Surrogate-model predictions

ML-predicted r2SCAN+rVV10 gives P6/mmm ThNi2(10-11) on Fd-3m LuRh2(110) a work of separation of 3.6 J/m².

ML-predicted r2SCAN+rVV10 predicts that cementite-type Cr$_3$C(010) grown on cubic HfB$_{12}$(111) has a work of separation of 7 J/m².